Machine-learning estimates, not calculations

With estimated r2SCAN+rVV10, we obtain for Fm-3m Co2MnGa(110) on Pm-3m BaSnO3(110) (remark: this method failed a lab check: work of separation) an interfacial work of separation of 2.3 J m⁻².
With estimated r2SCAN+rVV10, we obtain for a Ge4As2Te7(0001)/Ca2PI(0001) stack an interfacial work of separation of 0.2 J m⁻².
Calculations on P6/mmm NbAu2(11-20) on R-3c LaAlO3(01-12) with estimated r2SCAN+rVV10 (remark: this method failed a lab check: work of separation) yield an interfacial work of separation of 1.7 J m⁻².
With estimated r2SCAN+rVV10, we obtain for La(001) on top of Sn-terminated Zr2SnC(0001) (remark: this method has passed no lab check, and failed one on pairs that react) an interfacial work of separation of 2.7 J m⁻².
Calculations on I41/a BaMoO4(001) on R-3m NaErS2(10-14) with estimated r2SCAN+rVV10 yield an interfacial work of separation of 0.8 J m⁻².
Calculations on a W2C(101)/K3Bi(10-10) stack with estimated r2SCAN+rVV10 (remark: this method failed a lab check: work of separation) yield an interfacial work of separation of 1.2 J m⁻².
With estimated r2SCAN+rVV10, we obtain for a Ta2GaC(0001)/Ba3TiS5(001) stack (remark: this method failed a lab check: work of separation) an interfacial work of separation of 1.5 J m⁻².
Calculations on a LaH2(110)/Ta2Te3(20-1) stack with estimated r2SCAN+rVV10 yield an interfacial work of separation of 1.1 J m⁻².
With estimated r2SCAN+rVV10, we obtain for a TaAs2(10-1)/Cu2CdSiTe4(001) stack (remark: this method failed a lab check: work of separation) an interfacial work of separation of 0.6 J m⁻².
With estimated r2SCAN+rVV10, we obtain for I-4 ZnGa2Te4(100) on Pm-3m UO3(110) an interfacial work of separation of 0.6 J m⁻².
With estimated r2SCAN+rVV10, we obtain for a Ba2Nb5O9(001)/Ba2ZnO3(001) stack (remark: this method failed a lab check: work of separation) an interfacial work of separation of 1.5 J m⁻².
With estimated r2SCAN+rVV10, we obtain for P213 RuSi(100) on R-3m AgInO2(01-12) an interfacial work of separation of 1.9 J m⁻².
With estimated r2SCAN+rVV10, we obtain for P63/mmc Hf(10-11) on Fm-3m Cu(111) an interfacial work of separation of 3.7 J m⁻².
With estimated r2SCAN+rVV10, we obtain for a ZrC(100)/HfTe3(001) stack an interfacial work of separation of 0.7 J m⁻².
Calculations on an IrGe(001)/Ag2O3(110) stack with estimated r2SCAN+rVV10 (remark: this method failed a lab check: work of separation) yield an interfacial work of separation of 3.7 J m⁻².
With estimated r2SCAN+rVV10, we obtain for a FeAs2(101)/SrS(100) stack an interfacial work of separation of 0.8 J m⁻².
With estimated r2SCAN+rVV10, we obtain for Pm-3m NdB6(111) on Pm-3n W(110) an interfacial work of separation of 3.3 J m⁻².
Calculations on Cmcm Pd3Te2(021) on P63/mmc YSF(0001) with estimated r2SCAN+rVV10 (remark: this method failed a lab check: work of separation) yield an interfacial work of separation of 0.5 J m⁻².
Calculations on a LaPb3(110)/FeCo(110) stack with estimated r2SCAN+rVV10 yield an interfacial work of separation of 2.2 J m⁻².
With estimated r2SCAN+rVV10, we obtain for Ba(110) on top of Ti-terminated Ti2AlC(0001) (remark: this method has passed no lab check, and failed one on pairs that react) an interfacial work of separation of 1.8 J m⁻².
Calculations on Ni(111) on top of OsO2(110) with estimated r2SCAN+rVV10 (remark: this method has passed no lab check, and failed one on pairs that react) yield an interfacial work of separation of 2.5 J m⁻².
Calculations on an Ag(100)/Fe3Al(110) stack with estimated r2SCAN+rVV10 yield an interfacial work of separation of 2.8 J m⁻².
With estimated r2SCAN+rVV10, we obtain for a Zr(0001)/Ta(110) stack an interfacial work of separation of 4.2 J m⁻².
Calculations on a Ti5Al2C3(0001)/orthorhombic CsPbBr3(010) stack with estimated r2SCAN+rVV10 (remark: this method failed a lab check: work of separation) yield an interfacial work of separation of 2.1 J m⁻².
Calculations on a Ti4O5(101)/Au(111) stack with estimated r2SCAN+rVV10 yield an interfacial work of separation of 3 J m⁻².
With estimated r2SCAN+rVV10, we obtain for a V2Se9(110)/Cu2ZnSnSe4(001) stack an interfacial work of separation of 0.6 J m⁻².
With estimated r2SCAN+rVV10, we obtain for a Nb3B2(111)/Ru(10-10) stack an interfacial work of separation of 5.9 J m⁻².
Calculations on a RuO2(110)/AlSb(100) stack with estimated r2SCAN+rVV10 (remark: this method failed a lab check: work of separation) yield an interfacial work of separation of 2.4 J m⁻².
With estimated r2SCAN+rVV10, we obtain for an Au(110)/VTc(110) stack an interfacial work of separation of 3.8 J m⁻².
Calculations on K(110) on top of AlF3(11−20) with estimated r2SCAN+rVV10 (remark: this method failed a lab check: a work of adhesion's change between two substrates) yield an interfacial work of separation of 0.6 J m⁻².
With estimated r2SCAN+rVV10, we obtain for a VIr3(100)/Bi2GeO5(100) stack (remark: this method failed a lab check: work of separation) an interfacial work of separation of 3.6 J m⁻².
With estimated r2SCAN+rVV10, we obtain for a WB(001)/Ba2PCl(10-14) stack (remark: this method failed a lab check: work of separation) an interfacial work of separation of 1.4 J m⁻².